# Learned estimates of DFT results (not first-principles results)

We ran ML-r²SCAN on a (11-20)-oriented surface of ScAlO3 [R-3c] and found that its r²SCAN adsorption energy of H is 0.81 eV.
We ran ML-RPBE on a (001)-oriented surface of NiSnGe [P4/nmm] and found that its *CO adsorption energy ΔE from RPBE is -0.16 eV.
When a (112)-oriented surface of Dy5InPd2 [I4/mcm] is calculated with an ML model of the study of adsorption in HSE06 (starting from r2SCAN's structures), the DFT-HSE06 adsorption energy of atomic hydrogen is -1.11 eV.
When a (100)-oriented surface of Nb3GaGe2 [Cmmm] is calculated with ML-RPBE, the RPBE adsorption energy of S is -1.97 eV.